Machine-learned estimates follow: all values approximate what the named method would give, and none is a calculation or measurement. Some random noise has been added.

System: an extra vanadium atom between lattice sites at an interface site in the Mo3Ga (relaxed from COD 4003990)/Si(111) stack (remark: an idealized interface); functional: ML-predicted r2SCAN; interface segregation energy: about -2.20 eV.
Entry for the Ta interstitial at the interface that Si(001) forms with HfGe (remark: an idealized interface): ML-predicted r2SCAN segregation energy (energy change on moving the dopant from inside the semiconductor to its most stable interface site) = -3.62 eV.
The ML-predicted r2SCAN number for the bulk-to-interface transfer energy (dopant energy at the best interface site minus that in the semiconductor) of the CuS2/Si(001) heterointerface hosting an interstitial Li atom (remark: an idealized interface) is -1.3 eV.
What does ML-predicted r2SCAN give for the segregation energy of an extra Ag atom between lattice sites at the plane of contact between amorphous Zr0.9Al0.1O1.95 and Si(001) (remark: an idealized interface; a learned potential made the glass)? about -1.57 eV.
For the interfacial segregation energy for the P-on-Si substitution at the interface of amorphous TiO2 on Si(001) (remark: an idealized interface; a learned potential made the glass), the ML-predicted r2SCAN value is -0.59 eV.
Note on an interface between amorphous HfO2 and Si3Ge(001) containing one C atom in place of a host Si atom (remark: an idealized interface; a learned potential made the glass): interfacial dopant segregation energy with ML-predicted r2SCAN is -1.64 eV.
Note on Au at an interstitial site in the interfacial region of AuZn (relaxed from COD 1510322)/Si(110) (remark: an idealized interface): energy of segregation (dopant at the optimal interface site minus dopant in the semiconductor) with ML-predicted r2SCAN is -1.85 eV.
